Estimates, from a fitted model

Columns: ML-estimated band gap E_g [eV]; ML-estimated Vickers hardness H_V [GPa]; ML-estimated ΔH_f [eV/atom]
Ag₂FeCrSe₄ is 0.72, 1.6, -0.36
Gd₀.₈₄Eu₀.₁₆H₃O₃ is 5.3, 3.6, -2.08
HgTiTe3 is 0.28, 1.3, -0.52
NaS0.08Cl0.92 (Fm-3m) is 6.7, 0.28, -2.02
Ge₀.₄₃Sn₀.₅₇Sc₄Te₇ is 0.48, 2.1, -1.16
MgTe0.9Se0.1O4 is 3.9, 8, -1.85
PCrF₁₀ (P1̄) is 2.9, 2.1, -2.49
La₀.₀₂Nd₀.₉₈PS₄ is 3.1, 2.5, -1.28
Na0.01Li1.99O is 7.2, 3.6, -2.07
La₂ScCa₀.₀₅Mn₀.₉₅O₆ is 1.8, 10, -3.45
Cs2Ga6Si1.8Ge1.2Te14 is 1.4, 2.4, -0.51
FeOP is 0.51, 13, -1.23
Mg0.07In0.93Te0.07As0.93 is 0.65, 3.5, -0.31
NiAg2SnSe4 is 0.8, 1.5, -0.28
Eu(HS)₃ is 2.4, 1.9, -0.89
Tl₆TeI₄ is 1.8, 0.41, -0.52